Machine-learning estimates, not calculations

We ran ML-predicted HSE06 hybrid DFT on Ga at the Si position paired with vanadium at the Si position in 4H-silicon carbide (remark: shallow levels aren't counted) and found that its transition level ε(2-/-) measured from the VBM is 2.56 eV.

When the In-Cr pair (In_Zr–Cr_i) in ordered Hf0.5Zr0.5O2 (space group Pc, #7) (ordered alloy) is calculated with estimated HSE06 hybrid DFT, the E_bind (neutral pair from neutral constituents, energy cost of separating the pair) is 3.53 eV.